Surrogate-model predictions

We ran ML-estimated r²SCAN+rVV10 on Pt$_3$Sn (111)/Si-terminated A15-type V$_3$Si (111) (remark: this method has passed no lab check, and failed one on pairs that react) and found that its work of separation W$_{sep}$ is 3.72 J/m^2.
When trigonal Ti$_2$O (01-11) with a tetragonal NbPd$_3$ (112) overlayer is calculated with ML-estimated r²SCAN+rVV10, the work of separation W$_{sep}$ is 3.56 J/m^2.
We ran ML-estimated r²SCAN+rVV10 on Cmce Ga(100) on Fd-3m YRh2(111) and found that its work of separation W$_{sep}$ is 3.26 J/m^2.
When Ca(001) on ZnTiO3(10−14) (ilmenite structure) is calculated with ML-estimated r²SCAN+rVV10 (remark: this method failed a lab check: a work of adhesion's change between two substrates), the work of separation W$_{sep}$ is 2.1 J/m^2.
When cubic CdSe (110) with a monoclinic BaBiO$_3$ (111) overlayer is calculated with ML-estimated r²SCAN+rVV10, the work of separation W$_{sep}$ is 0.83 J/m^2.
When double perovskite Ca$_3$WO$_6$ (001) with an orthorhombic SrZrO$_3$ (101) overlayer is calculated with ML-estimated r²SCAN+rVV10, the work of separation W$_{sep}$ is 2.79 J/m^2.
We ran ML-estimated r²SCAN+rVV10 on Pm-3m Pd3Sn(100) on Fm-3m Ag(100) and found that its work of separation W$_{sep}$ is 3.38 J/m^2.
When hexagonal MnTe (0001) with a monoclinic Ni$_3$Sn$_4$ (20-1) overlayer is calculated with ML-estimated r²SCAN+rVV10 (remark: this method failed a lab check: work of separation), the work of separation W$_{sep}$ is 1.26 J/m^2.
We ran ML-estimated r²SCAN+rVV10 on tetragonal SnF$_4$ (001) with an orthorhombic V$_3$B$_4$ (001) overlayer (remark: this method failed a lab check: work of separation) and found that its work of separation W$_{sep}$ is 1.63 J/m^2.
We ran ML-estimated r²SCAN+rVV10 on δ-TaNi$_3$ (010) with a TaN (10-11) [P-6m2] overlayer and found that its work of separation W$_{sep}$ is 4.7 J/m^2.
We ran ML-estimated r²SCAN+rVV10 on m-LaVO$_4$ (010) with a hexagonal Mg (10-10) overlayer (remark: this method failed a lab check: work of separation) and found that its work of separation W$_{sep}$ is 0.75 J/m^2.
We ran ML-estimated r²SCAN+rVV10 on Cmcm CaTi2O4(001) on Fm-3m NaCl(110) (remark: this method failed a lab check: work of separation) and found that its work of separation W$_{sep}$ is 0.59 J/m^2.